La2USe5 (space group Pnma) | ML-r²SCAN+rVV10 | shear modulus 34 GPa
Ga12O17 (space group P6_3/mmc) | ML-r2SCAN meta-GGA (remark: without LO-TO splitting) | highest Γ-point phonon frequency 795 cm-1